Provenance: each value below was estimated by a machine-learned model emulating the named method, and none was calculated or measured. Some random noise has been added.

For a single O interstitial at the interface between amorphous SiO1.22N0.52 and SiGe(001) (remark: an idealized interface; a learned potential made the glass), surrogate r2SCAN gives the dopant segregation energy (positive if the dopant prefers the semiconductor interior to every interface site) as -2.00 eV.
Using surrogate HSE06, we find that the complex binding energy (sum of the two neutral formation energies minus that of the neutral pair) for the nearest-neighbour configuration of interstitial Mo and the Pd_i defect in LaAlO3 is about 1.0 eV.
Applied to the Os/Si(111) interface with Be on a host lattice site (remark: an idealized interface), surrogate r2SCAN gives the interface segregation energy (referenced to the dopant inside the semiconductor, negative if the best interface site attracts it) as -2.15 eV.
In the surrogate HSE06 description of a defect pair in SnO2 with P substituting for O next to Mo substituting for Sn (remark: all defects neutral), the pairwise binding energy is 1.3 eV.
The surrogate r2SCAN prediction for the relaxed work of adhesion of NiAl(110) deposited over 7.2 C atoms per square nanometre on anti-CdI2-type Ta2C(01-11) (remark: not checked against measurements) is about 3.1 J/m².
For the interstitial-to-cluster binding energy of Zn at an interstitial site held at a complex of one vacancy and one Ga on adjoining lattice sites in silicon (remark: all defects neutral), surrogate HSE06 yields 4.58 eV.
Entry for the N_i defect and the Li interstitial on neighbouring sites in SiGe (F-43m): surrogate HSE06 pair binding energy (energy of the isolated neutral defects minus that of the neutral pair) = 0.9 eV.
For the best-site segregation energy (interface minus semiconductor interior) of a substitutional Be atom at the interface between TaGe2 and Ge(111) (remark: an idealized interface), surrogate r2SCAN yields about -0.46 eV.
For a system consisting of a single Te atom replacing Si at the interface between VNi2Ga and SiGe(110) (remark: an idealized interface), the surrogate r2SCAN segregation energy (best interface site versus semiconductor bulk, negative values favour pile-up) is -1.56 eV.
